# Neural-network predictions for known or invented materials (not first-principles results)

[ML-r2SCAN+rVV10] CuCd2AuS4 (Cm): bulk modulus K = 68 GPa
[ML-LDA] Y4P2SeS (P2/m): bulk modulus K = 98 GPa
[ML-r2SCAN+rVV10] Li(110) bonded to Ca-terminated CaTiO3(010) (remark: this method failed a lab check): ideal work of separation (W_sep) = 1.1 J/m²
[ML-r2SCAN+rVV10] amorphous Ge28Sb20As16Te36 (remark: a learned potential made the glass): density = 5.6 g/cc
[ML-r²SCAN] InAs(100) covered by Ti3Pt: interfacial energy = 0.0 J/m²
[ML-r2SCAN+rVV10] orthorhombic BaCu2Se2(001) on hexagonal WSe2(0001) (remark: this method failed a lab check): separation work = 0.4 J/m²
[ML-r²SCAN] diamond(100) covered by IrSn: interfacial energy = 4.2 J/m²
[ML-PBEsol] LiCa6Pd5O6 (P-3): shear modulus G = 49 GPa